Machine-learning estimates, not calculations

[ML-HSE06] monoclinic HfO2 in P2_1/c, #14, Ba–Cr defect pair (Ba_{Hf}–Cr_{i}): binding energy (Ba_{Hf}′′ + Cr_{i}•• → (Ba_{Hf}–Cr_{i})×, positive means attraction) = 1.5 eV
[estimated HSE06] diamond cubic Si in Fd-3m, Se on Si's site next to interstitial Co: binding energy (neutral defects, positive means attraction) = 0.63 eV
[ML-predicted HSE06] 4H-SiC in P6_3mc, #186, Ge–K defect pair (Ge_{Si}–K_{i}): binding energy (Ge_{Si}× + K_{i}• → (Ge_{Si}–K_{i})•, positive means attraction) = 0.07 eV
[ML-estimated HSE06] wurtzite AlN, Fe–Cl defect pair (Fe_{Al}–Cl_{i}): binding energy (Fe_{Al}× + Cl_{i}• → (Fe_{Al}–Cl_{i})•, positive means attraction) = 0.47 eV